Learned estimates of DFT results for materials that may not exist (not simulated directly)

Task: estimate the ML-r2SCAN+rVV10 with HSE06 band edges result for ML ZrSe2 contacted by Fe (110) (remark: this method failed a lab check).
Answer: φBn 0.31 eV

Task: estimate the ML-r2SCAN+rVV10 with HSE06 band edges result for ML PdS2 contacted by Nb (110) (remark: this method failed a lab check).
Answer: φBn 1.27 eV

Task: estimate the ML-r2SCAN+rVV10 with HSE06 band edges result for ML Bi2Te3 contacted by Zn (0001) (remark: this method failed a lab check).
Answer: φBn -0.67 eV

Task: estimate the ML-r2SCAN+rVV10 with HSE06 band edges result for ML Sb2Te3 contacted by Pb (100) (remark: this method failed a lab check).
Answer: φBn -0.22 eV

Q: What does ML-r2SCAN+rVV10 with HSE06 band edges give for monolayer SnSe on Al(110) (remark: this method failed a lab check)?
A: The φBn is 0.58 eV.

Q: What does ML-r2SCAN+rVV10 with HSE06 band edges give for ML PdSe2 contacted by PtTe (remark: this method failed a lab check)?
A: The φBn is 1.10 eV.

Q: What does ML-r2SCAN+rVV10 with HSE06 band edges give for monolayer PbI2 on CuZn(110) (remark: this method failed a lab check)?
A: The φBn is 0.25 eV.

Task: estimate the ML-r2SCAN+rVV10 with HSE06 band edges result for ML antimonene contacted by Mo (110) (remark: this method failed a lab check).
Answer: φBn 0.83 eV